Within ML-r2SCAN+rVV10, amorphous (Al2O3)0.389(TiO2)0.611 (remark: a learned potential made the glass) is found to have a formation energy E_f of -3.26 eV per atom.

amorphous Al56Si39Cu5 oxynitride with 77% N was studied in ML-r2SCAN+rVV10 (remark: a learned potential made the glass), where its formation energy E_f equals -1.60 eV per atom.

amorphous (SiO2)0.529(ZrO2)0.413(Al2O3)0.058 was studied in ML-r2SCAN+rVV10 (remark: a learned potential made the glass), where its formation energy E_f equals -3.22 eV per atom.

amorphous Mo52W33Si15 oxide was studied in ML-r2SCAN+rVV10 (remark: a learned potential made the glass), where its formation energy E_f equals -2.28 eV per atom.